Neural-network predictions for materials that may not exist (not simulated directly)

## RbLi2As (rubidium lithium arsenide) [I41/amd, #141], (114) surface
ML-DFT-r2SCAN results
ionisation energy: 2.69 eV

## a-Si15.8Ti12.7Al5.8O65.7
ML-DFT-HSE06 results
remark: a learned potential made the glass
estimated band gap including tail states: 4.41 eV

## barium uranate [I41/a, #88]
ML-DFT-r2SCAN results
average linear thermal expansivity at T = 300 K: 9.9 ppm/°C

## amorphous silicon-arsenic-tellurium-selenium-sulfur (11 at.% Si, 24 at.% As, 4 at.% Te, 23 at.% Se and 38 at.% S)
ML-r2SCAN+D3 results
remark: a learned potential made the glass
estimated band gap excluding tail states: 1.98 eV

## RbInSc2 [P21/c]
ML-DFT-HSE06 results
estimated band-gap energy: 0.14 eV

## BaGeSi3O9 [P-6c2, #188], interstitial H atom, at the chemical potential limit most favorable to the defect
ML-r2SCAN with HSE06 band edges results
remark: further charges may be stable
formation energy for EF in the middle of the band gap: 1.26 eV

## InSb0.4375P0.5625/Al0.8125Ga0.1875As0.1875Sb0.8125 heterojunction, (001) orientation, at the in-plane lattice constant of In0.375Al0.625As
ML-HSE06 with spin–orbit coupling results
remark: this method failed a lab check
conduction-band edge of Al0.8125Ga0.1875As0.1875Sb0.8125 above that of InP0.5625Sb0.4375: 0.50 eV

## Ga4C3 [R-3m], (12-32) surface, from the bulk band edges
ML-DFT-HSE06 results
ionisation energy: 4.48 eV

## Ag3RuF7 (silver ruthenium fluoride) [Cm, #8]
ML-DFT-HSE06 results
estimated band-gap energy: 2.18 eV

## cubic Ca(100)/cubic BaNbO3(100) junction
ML-r2SCAN+rVV10 results
remark: this method failed a lab check
work of separation per unit area: 1.71 J/m^2

## MgHg3Te4 (magnesium mercury telluride) [P-43m, #215], interstitial H atom
ML-DFT-HSE06 results
remark: further charges may be stable
(+1/0) CTL above the VBM: 0.78 eV

## GaAs/Hg0.25Zn0.375Mg0.375S0.0625Se0.9375 heterojunction, (001) orientation, at the in-plane lattice constant of In0.48Ga0.52As
ML-HSE06 with spin–orbit coupling results
remark: this method failed a lab check
valence-band edge of GaAs above that of Hg0.25Zn0.375Mg0.375S0.0625Se0.9375: 1.04 eV

## AlTaS2 (aluminum tantalum sulfide) [C2/m, #12]
ML-DFT-r2SCAN results
resistivity ρ at 300 K: 62 uOhm cm

## ScCuSrOS2 [Cmcm, #63]
ML-DFT-r2SCAN results
remark: without LO-TO splitting
highest phonon wavenumber at q = 0 (without LO–TO splitting): 522 cm-1

## Li5AlTe4 (lithium aluminum telluride) [P21/m, #11], (100) surface
ML-DFT-r2SCAN results
surface energy per unit area: 0.22 J/m^2

## a-Si17.7Ti11.9B4.4O65.9
ML-DFT-r2SCAN results
remark: a learned potential made the glass
DC dielectric constant: 6.99

## interface between Hf(0001) and LaInO3(010)
ML-r2SCAN+rVV10 with HSE06 band edges results
n-type barrier height: 0.93 eV

## Sr-Mo-Ta-In compound SrMo3TaIn5 [Cmcm, #63]
ML-DFT-r2SCAN results
formation energy per atom: -0.08 eV per atom

## TeH16C16O12 [P-1, #2]
ML-r2SCAN+rVV10 results
formation energy per atom: -0.54 eV per atom

## indium niobate [P2/c, #13], native Nb interstitial
ML-DFT-HSE06 results
remark: further charges may be stable
(+1/0) CTL above the VBM: 3.96 eV

## NaSrRhH6 (sodium strontium rhodium hydride) [F-43m, #216], C substitutional on H
ML-DFT-HSE06 results
remark: further charges may be stable
(0/−1) CTL above the VBM: 2.83 eV

## (110)-oriented SrP2O6 surface [Pa-3, #205], from the bulk band edges
ML-DFT-HSE06 results
ionisation energy: 9.11 eV

## Co6Hf3Si4Ge2 [P3, #143]
ML-DFT-r2SCAN results
resistivity ρ at 300 K: 84 uOhm cm

## PbFCl-type BaHCl(101) covered by hexagonal GaN(10-10)
ML-r2SCAN+rVV10 with HSE06 band edges results
valence-band edge of GaN above that of BaHCl: 0.81 eV

## Mn-Mg compound Mn3Mg11 [Immm, #71], (010) surface
ML-RPBE results
E_ads of OH (RPBE): -1.50 eV

## W-In compound W31In [Fm-3m, #225], (110) surface
ML-DFT-r2SCAN results
surface energy per unit area: 3.37 J/m^2

## (010)-oriented Ge3O11Nb2 surface [P-1, #2]
ML-r2SCAN+rVV10 results
surface energy per unit area: 0.94 J/m^2

## (0001)-oriented AuCr2MnTi3C2 surface [P-3, #147]
ML-DFT-r2SCAN results
surface energy per unit area: 1.91 J/m^2

## Pa2CuGe (protactinium copper germanide) [P21/m, #11]
ML-DFT-r2SCAN results
modulus of rigidity: 44.2 GPa

## orthorhombic MgB7(010) covered by cubic Si(100)
ML-r2SCAN+rVV10 with HSE06 band edges results
valence-band edge of Si above that of MgB7: 0.52 eV

## Zr3Cu4 [I4/mmm], (103) surface
ML-DFT-r2SCAN results
surface energy per unit area: 1.92 J/m^2

## BaBiCu4FeS6 [Cmcm]
ML-DFT-r2SCAN results
conduction-band effective mass: 6.3 m0